Surrogate-model predictions

With ML-predicted DFT-r2SCAN, we obtain for P migration by the vacancy mechanism in Pt in Fm-3m (fcc, on Pt's site, paired with a vacancy of Pt) a migration barrier of 0.71 eV.
With ML-estimated DFT-r2SCAN, we obtain for bromine diffusing interstitially in hexagonal GaN in No. 186 (wurtzite, q=+3) a migration barrier of 1.35 eV.
With ML-DFT-r2SCAN, we obtain for cobalt diffusing interstitially in monoclinic ZrO2 in No. 14 (monoclinic, q=+3) a migration barrier of 3.44 eV.
Calculations on ruthenium diffusing interstitially in tetragonal HfSiO4 in No. 141 (zircon-type, q=+4) with ML-predicted DFT-r2SCAN yield a migration barrier of 1.45 eV.
Calculations on W migration by the vacancy mechanism in Ir in Fm-3m (fcc, on Ir's site, paired with a vacancy of Ir) with ML-estimated DFT-r2SCAN yield a migration barrier of 2.55 eV.
With ML-predicted DFT-HSE06, we obtain for Br migration by the interstitial mechanism in AlAs in F-43m (zinc-blende, charge -1) a migration barrier of 1.04 eV.
Calculations on Ru migration by the vacancy mechanism in SiC in P63mc (4H, on Si's site, paired with a vacancy of Si, charge -2) with ML-estimated DFT-r2SCAN yield a migration barrier of 3.73 eV.
With ML-DFT-HSE06, we obtain for antimony diffusing interstitially in hexagonal MoS2 in No. 194 (bulk 2H, q=+1) a migration barrier of 0.84 eV.
Calculations on migration of the P_Cu–V_Cu pair in cubic Cu in No. 225 (fcc) with estimated DFT-r2SCAN yield a migration barrier of 0.9 eV.
Calculations on gallium diffusing interstitially in hexagonal WSe2 in No. 194 (bulk 2H, q=+1) with ML-predicted DFT-r2SCAN yield a migration barrier of 1.41 eV.
Calculations on La migration by the vacancy mechanism in GaSb in F-43m (zinc-blende, on Ga's site, paired with a vacancy of Ga, charge -1) with surrogate DFT-r2SCAN yield a migration barrier of 1.96 eV.
With estimated DFT-r2SCAN, we obtain for W migration by the interstitial mechanism in InGaZnO4 in P2/m (ordered crystalline, charge +3) a migration barrier of 1.19 eV.
With estimated DFT-r2SCAN, we obtain for migration of the Si_N–V_N pair in hexagonal AlN in No. 186 (wurtzite, q=0) a migration barrier of 4.95 eV.
With ML-estimated DFT-HSE06, we obtain for carbon diffusing interstitially in cubic Sc2O3 in No. 206 (bixbyite, q=+2) a migration barrier of 1.86 eV.
With estimated DFT-r2SCAN, we obtain for F migration by the interstitial mechanism in ZnS in F-43m (zinc-blende, charge -1) a migration barrier of 1.14 eV.
With surrogate DFT-r2SCAN, we obtain for Hf migration by the interstitial mechanism in Si3N4 in P63/m (β-phase, charge +4) a migration barrier of 0.65 eV.
Calculations on manganese diffusing interstitially in cubic ZnTe in No. 216 (zinc-blende, q=+3) with ML-estimated DFT-r2SCAN yield a migration barrier of 0.94 eV.
Calculations on ruthenium diffusing interstitially in cubic InP in No. 216 (zinc-blende, q=+3) with surrogate DFT-r2SCAN yield a migration barrier of 1.43 eV.
With ML-DFT-r2SCAN, we obtain for manganese diffusing interstitially in rhombohedral LaAlO3 in No. 167 (rhombohedral, q=+1) a migration barrier of 1.44 eV.
With estimated DFT-HSE06, we obtain for C migration by the interstitial mechanism in SiO2 in P3221 (α-quartz, charge +2) a migration barrier of 1.59 eV.
Calculations on zirconium diffusing interstitially in tetragonal SrTiO3 in No. 140 (tetragonal, q=+2) with surrogate DFT-r2SCAN yield a migration barrier of 1.71 eV.
Calculations on Cr migration by the interstitial mechanism in Al2O3 in R-3c (corundum, charge +1) with ML-estimated DFT-HSE06 yield a migration barrier of 3.19 eV.
Calculations on Cl migration by the vacancy mechanism in Y2O3 in Ia-3 (bixbyite, on O's site, paired with a vacancy of O, charge +3) with ML-estimated DFT-r2SCAN yield a migration barrier of 1.78 eV.
Calculations on nickel diffusing interstitially in cubic Si in No. 227 (diamond-cubic, q=+1) with surrogate DFT-r2SCAN yield a migration barrier of 0.14 eV.